Rough figures, taken from calculations and perturbed at random

According to approximate r²SCAN, Va_O-mediated C_O diffusion in polar orthorhombic HfO₂ (Pca2₁, orthorhombic) (q=-2) has a migration barrier (along [0 0 1]) of 3.07 eV.
According to approximate HSE06, La on Hf's site next to Mg on Hf's site in HfZrO4 (Pc) (an ordered alloy) has a transition level above valence band (-1/-3) of 2.15 eV.